# Learned estimates of DFT results (not first-principles results)

According to ML-r²SCAN, aluminum dissolved at low concentration in β-W has a heat of solution from its element of 0.01 eV.

According to ML-r²SCAN, neutral v_O in Sr4Nb14O23 in Cmmm (O-rich) has a formation energy of 5.43 eV.

According to ML-r2SCAN+rVV10, As2Te3(100) (C2/m) covered by WN(0001) (P-6m2) (remark: this method failed a lab check) has a work of separation of 2.78 J/m².

According to ML-r2SCAN+rVV10, BaAuGa in P2_1/c has a predicted band gap of 0.00 eV.

According to ML-HSE06 + spin-orbit coupling, ZnS0.3125Te0.6875/In0.25Al0.75As0.25P0.75 on GaAs(001) (remark: this method failed a lab check) has a hole barrier from the first layer into the second of 0.65 eV.

At the ML-r2SCAN+rVV10 with HSE06 band edges level, LaOF(001) (P4/nmm) on BiSe2(10-1) (C2/m) shows a valence offset (film less substrate) of -1.79 eV.

According to an ML model of a learned potential, amorphous Al61Sb19Ta13Sr7 oxide has a density of 4.24 g/cm³.

At the ML-r2SCAN+rVV10 level, 43.9La2O3–56.1WO3 glass (mol%) (remark: a learned potential made the glass) shows a Young's modulus of 60 GPa.

According to ML-r²SCAN, Gd2Fe3Si4Ru3 in Imma has a shear modulus of 89 GPa.

At the ML-r2SCAN+rVV10 level, single-layer α-In2Se3 (octahedral In down)/IrO2(110) shows a unrelaxed work of separation of 0.96 J/m².

According to ML-HSE, N_O in CuAlO2 in P6_3/mmc (remark: further charges may be stable) has a transition level above valence band (0/-1) of 0.71 eV.

At the ML-HSE06 + spin-orbit coupling level, In0.3125Al0.3125Ga0.375As0.75Sb0.25/In0.125Al0.875As on GaSb(001) (remark: this method failed a lab check) shows a hole barrier from the first layer into the second of 0.36 eV.

According to ML-HSE, Ag2MgBr4 in I-42m has a formation energy of -0.94 eV/atom.

At the ML-r2SCAN with hybrid band edges level, a-La0.8Dy0.2O1.5 on top of GaN (remark: a learned potential made the glass; this method failed a lab check; 4f levels left out) shows an electron barrier of 1.63 eV.

According to ML-RPBE, the (0001) surface of Ba2V2Ga in R-3m has an adsorption energy of CO by RPBE of -0.71 eV.

According to ML-r²SCAN, PaPt2Al in P2_1/m has a shear modulus of 41.4 GPa.